In place of calculations or measurements, all entries below give a machine-learned model's estimate of what the named method would yield. Some random noise has been added.

Modelling a single Na interstitial in the interfacial region of CoSi/Si(110) (remark: an idealized interface) with surrogate r2SCAN, one finds that the segregation energy (negative when the best interface site is more stable than a site inside the semiconductor) is -2.0 eV.
For reference, the surrogate HSE06 neutral complex binding energy for rock-salt MgO containing the Nb_i defect and P substituting for Mg as nearest neighbours is 8.53 eV.
Method: surrogate HSE06; property: neutral binding energy (referenced to the two isolated neutral defects, positive if pairing is favoured); structure: interstitial Hf and interstitial O in adjacent positions in the Cu2O (Pn-3m) lattice; value: 2.7 eV.
The minimum segregation energy (interface minus semiconductor interior, at the most favourable site) obtained with surrogate r2SCAN for Y5Si3 on Ge(001) with an extra Li atom between lattice sites at the interface (remark: an idealized interface) is -1.0 eV.
The short answer is that the surrogate r2SCAN interface segregation energy for Si substituting for Ge sitting between the Ir2Si film and the Ge(111) surface (remark: an idealized interface) is -0.62 eV.
For Cd on Si(111) with Ge substituting for Si at the interface (remark: an idealized interface), the solute segregation energy (energy with the dopant at its preferred interface site less that with it in the semiconductor) expected from surrogate r2SCAN is about 0.0 eV.
The attachment energy (one extra neutral interstitial joining a neutral cluster, positive if bound) obtained with surrogate HSE06 for the Ti interstitial bound to a monovacancy with one P substituted in its first shell in silicon is 3.3 eV.
For the association energy (energy released on pairing, with all species neutral) for one B atom in an interstitial position next to N occupying one Ge site in SiGe, ordered as zinc blende (the real alloy is random), the surrogate HSE06 value is 4.20 eV.
Within the surrogate HSE06 approximation, the pairwise binding energy for one Sb atom in place of a host Zr atom immediately neighbouring one N atom in an interstitial position in ZrO2 (P21/c) (remark: all defects neutral) takes the value 3.1 eV.
Surrogate r2SCAN | the Mg_Si substitutional defect at the amorphous Al0.6Si0.4O1.7/Si(001) interface (remark: an idealized interface; a learned potential made the glass) | segregation energy (best interface site versus semiconductor bulk, negative values favour pile-up) | -2.8 eV
The entry for the interface between Sb(0001) and CoSi2(110) (fluorite structure) containing H at a coverage of 0.71 ML (remark: not checked against measurements) records the surrogate r2SCAN impurity-modified work of separation as 0.76 J/m2.
According to surrogate r2SCAN, the bulk-to-interface segregation energy for the Li_i defect where Pb meets Si(111) (remark: an idealized interface) equals about -0.73 eV.
Within the surrogate r2SCAN+rVV10 approximation, the relaxed film-substrate work of separation for Sb(0001) in contact with tugarinovite-type MoO2(010) across an interface containing F at 0.71 monolayer coverage (remark: this method has passed no lab check, and failed one on pairs that react) takes the value 0.29 J/m².
